Approximate values from a learned model for real and hypothetical materials.

With ML-HSE06 hybrid DFT, we obtain for a Ga-on-As antisite (Ga_As) in GaAs [F-43m, No. 216] (remark: further charges may be stable) a (0/-1) level relative to the valence band maximum of 0.44 eV.